Properties predicted by machine learning for known or invented materials (not calculations).

BGa7Sb8 in F-43m, Sb self-interstitial, growth conditions giving the lowest defect formation energy by ML-r2SCAN+rVV10 with HSE06 band edges (remark: further charges may be stable) => formation energy with Fermi level in mid gap 3.28 eV